Estimates, from a fitted model

ML-estimated θ_D [K]:
Ag3Ge5Sb6, 210
Lu0.49Sc0.51MnSi, 391
BaCoBiO4, 268
HgH, 113
Ca2.7Sr0.3GeO (Imma), 398
Nb0.3Ru0.7FeSb, 278
CaNiGe3, 313
Mg4Pd7P6 (No. 229), 272
BaSr2Si2NiO8, 454
LaIr2Zn2, 213
Ta2P, 351
S2Pd3Pb2, 168
CaFe2As1.86P0.14, 260
CuSnP9Au15, 165
Si1.93Co0.03Ni1.01, 479
Cr0.64V2.36Ga, 435
NiSb3, 239
RbCa3Zn3F13, 341
KMg2VNi2O7, 518
La11Pd4Ga9, 212
SnAs2S6, 209
Fe2Ni7, 454
NdOs4S12, 304
LaRuVO, 289